Estimates, from a fitted model

ML-estimated bandgap [eV]
AgMg2GaTe4: 1.9
(OH₄)₂SnBr₆: 3.6
Li₂CoSb₃S₈: 1.2
Bi1.8Y0.2O3: 3.0
K₂SiGe₃O₉: 5.2
PbZr₀.₄₉Ti₀.₅₁O₃ (No. 160): 3.6
Al₄TeSb₄Hg: 1.4
Cu₂Sn₀.₂₁Si₀.₇₉S₃: 2.0
Cs₂Ca(CO₃)₂: 6.3
PPd₀.₉₉Pt₀.₀₁S: 1.3
BiSi: 0.74
Nd2PbO5: 2.5
Gd₄Se₃O₄: 1.8
AsBr₀.₉₂Cl₀.₀₈NF: 3.1
Sr₂CuSi₂S₆O: 3.2
HgMoS₄: 2.1
NaAs(VSe₃)₂: 0.9
Ga₀.₈₃In₀.₁₇As₀.₁₇₃Sb₀.₈₂₇: 0.58
Cs2AgBi0.03As0.97Br6: 2.2
Na₂Mo₂Se₂O₁₁: 3.5
Ba₀.₀₈Ca₀.₉₂Al₂S₄: 4.7
SrSnAs₂: 0.72
CaCu₂MoO₆: 2.3
Rb3TaTe4: 1.9
Mg₁.₁₁Se₀.₁Te₀.₉: 3.3
La₆Mo₁₀O₃₉: 3.9
CuIn₀.₇Ga₀.₃S₁.₈₈Se₀.₁₂: 1.6
KTm₀.₀₁Sc₀.₉₉GeSe₄: 1.8
Na₂.₂Sr₀.₈CdSb₂: 0.75
AlGaAg₂Se₄: 2.2
LiMgP₀.₈₇V₀.₁₃O₄: 4.2
AgGeK₂Se₄: 1.9